Approximate values from a learned model:

cubic cobalt vanadium oxide Co3V2O8 (space group P4332) by ML-r²SCAN+U => magnetisation 0.293 T
monoclinic Ba1 O8 P2 Sn1 Tl2 (space group P21/c) by ML-r²SCAN+U and HSE06 => strongest infrared line 998 cm-1
rhombohedral Mo-Rh-Zr compound MoRhZr2 (space group R3m) by ML-r²SCAN => interband ε2 (5 eV) 13.0
orthorhombic aluminum zinc silicide AlZnSi10 (space group Cmmm) by ML-r²SCAN => sunlight absorbed by an opaque piece 60.3 %
rhombohedral Pt-Ag compound Pt3Ag5 (space group R-3m) by ML-r²SCAN => lowest plasma frequency 5.24 eV
tetragonal Y-Cu-Ag compound YCu2Ag2 (space group I4/mmm) by ML-r²SCAN => reflectance (650 nm) 71.4 %
Sr7Mg3Ti6Al4O28 (space group P21) by ML-r²SCAN => distance to the next valence band 0.000 eV
Nb12AuSn3 (space group Pmmm) by ML-r²SCAN => widest phonon gap 0 cm-1
tetragonal Dy2 O7 Si2 (space group P42/ncm) by ML-r²SCAN => mean sound speed 3.86 km/s
trigonal Ba1 O6 Sn1 Te1 (space group P312) by ML-r²SCAN+U shifted to the HSE06 gap => birefringence at long wavelengths 0.036
monoclinic Ba5 Ge1 O13 Ru2 (space group C2) by ML-r²SCAN+SOC => valence spin splitting 0.97 meV
RbLaO2(10-14)/KSmS2(10-14) junction by ML-r²SCAN+rVV10 => interface dipole -1.72 eV
tetragonal C29H28O4 (space group I-4) by ML-r²SCAN => longitudinal sound speed 3.68 km/s
orthorhombic magnesium ruthenium silicide MgRuSi2 (space group Cmcm) by ML-r²SCAN => interband ε2 (0.5 eV) 16.6
trigonal Ac1 B1 O5 Si1 (space group P3121) by ML-r²SCAN => highest longitudinal phonon frequency at gamma 1169 cm-1
orthorhombic Nb-Rh-Ag compound Nb3Rh3Ag2 (space group Pmmm) by ML-r²SCAN => permittivity at 633 nm (ε2) 31.5